Estimated by a model fitted to DFT

With ML-r2SCAN+rVV10, we obtain for Cu<sub>3</sub>Sn(100) on top of Ni<sub>3</sub>Si(110) an interface separation energy of 3.62 J/m².